ML-DFT-r2SCAN predicts that La<sub>3</sub>C<sub>6</sub>N<sub>11</sub> [#100] has a mean LO phonon frequency ω<sub>LO</sub> of 49 meV.

ML-DFT-r2SCAN predicts that ZnYPO [#129] has a mean LO phonon frequency ω<sub>LO</sub> of 43 meV.

ML-DFT-r2SCAN gives C9H17NO4 [P21] a mean LO phonon frequency ω<sub>LO</sub> of 47 meV.

ML-DFT-r2SCAN gives NbAg<sub>3</sub>O<sub>4</sub> [#15] a mean LO phonon frequency ω<sub>LO</sub> of 41 meV.

ML-r2SCAN+rVV10 and r2SCAN gives SrCaTe2 [R-3m] a mean LO phonon frequency ω<sub>LO</sub> of 24 meV.

ML-DFT-r2SCAN gives AgSrSeF [#129] a mean LO phonon frequency ω<sub>LO</sub> of 25 meV.

ML-DFT-r2SCAN gives CaSi2O5 [P-1] a mean LO phonon frequency ω<sub>LO</sub> of 82 meV.

ML-r2SCAN+rVV10 and r2SCAN gives MgCs<sub>6</sub>S<sub>4</sub> [#186] a mean LO phonon frequency ω<sub>LO</sub> of 25 meV.

ML-DFT-r2SCAN gives Ba5Zr3Ti2O15 [Cm] a mean LO phonon frequency ω<sub>LO</sub> of 70 meV.

ML-DFT-r2SCAN gives LiScRh4O8 [F-43m] a mean LO phonon frequency ω<sub>LO</sub> of 69 meV.

ML-DFT-r2SCAN gives LiFeO2 [Pna21] a mean LO phonon frequency ω<sub>LO</sub> of 82 meV.

ML-r2SCAN+rVV10 and r2SCAN predicts that ordered Rb<sub>0.5</sub>Na<sub>1.5</sub>TaAgTe<sub>4</sub> [#70] has a mean LO phonon frequency ω<sub>LO</sub> of 12 meV.

ML-DFT-r2SCAN predicts that ErNaP<sub>2</sub>S<sub>6</sub> [#2] has a mean LO phonon frequency ω<sub>LO</sub> of 26 meV.

ML-DFT-r2SCAN predicts that ErS<sub>3</sub>H<sub>3</sub> [#176] has a mean LO phonon frequency ω<sub>LO</sub> of 34 meV.

ML-DFT-r2SCAN gives AgSb<sub>4</sub>F<sub>13</sub> [#82] a mean LO phonon frequency ω<sub>LO</sub> of 30 meV.

ML-r2SCAN+rVV10 and r2SCAN gives Li<sub>2</sub>SO<sub>4</sub> (lithium sulfate) [#57] a mean LO phonon frequency ω<sub>LO</sub> of 80 meV.

ML-DFT-r2SCAN predicts that HfAgCsS<sub>3</sub> [#1] has a mean LO phonon frequency ω<sub>LO</sub> of 25 meV.

ML-DFT-r2SCAN predicts that MgLi<sub>3</sub>Na<sub>2</sub>I<sub>3</sub>Br<sub>4</sub> [#14] has a mean LO phonon frequency ω<sub>LO</sub> of 27 meV.

ML-DFT-r2SCAN predicts that ordered Cs<sub>0.5</sub>Li<sub>0.5</sub>PO<sub>3</sub> [#43] has a mean LO phonon frequency ω<sub>LO</sub> of 43 meV.

ML-DFT-r2SCAN predicts that Zr<sub>2</sub>Ba<sub>3</sub>GeO<sub>9</sub> [#164] has a mean LO phonon frequency ω<sub>LO</sub> of 72 meV.

ML-DFT-r2SCAN predicts that Bi<sub>2</sub>La<sub>3</sub>O<sub>5</sub>F<sub>5</sub> [#166] has a mean LO phonon frequency ω<sub>LO</sub> of 54 meV.

ML-r2SCAN+rVV10 and r2SCAN predicts that Zn<sub>2</sub>HgTe<sub>3</sub> [#9] has a mean LO phonon frequency ω<sub>LO</sub> of 18 meV.

ML-r2SCAN+rVV10 and r2SCAN gives PaNa<sub>2</sub>Se<sub>3</sub> [#12] a mean LO phonon frequency ω<sub>LO</sub> of 25 meV.

ML-DFT-r2SCAN gives SnPO<sub>4</sub>F [#187] a mean LO phonon frequency ω<sub>LO</sub> of 64 meV.